# Values estimated by a neural network for real and hypothetical materials

We ran ML-r2SCAN on a TaSi₂/InP(110) Schottky junction and found that its specific interfacial energy is 1.56 J m⁻².
We ran ML-r2SCAN on a v_O[0] center in ZrScThP₂ON (No. 160) (O-rich) and found that its ΔEf is 6.30 eV.
When NaRe2O4F7 (P2/c) is calculated with ML-r²SCAN and r²SCAN+rVV10, the low-frequency dielectric constant is 5.09.
When a Tl₃La gate electrode on amorphous ZrO₂ is calculated with ML-r2SCAN (remark: a learned potential made the glass; this method failed a lab check), the WF_eff is 3.60 eV.